A fitted model's guesses for materials that may not exist:

anti-ReO3-type Na₃N by ML-r2SCAN+rVV10 => energy of formation 0.1 eV/atom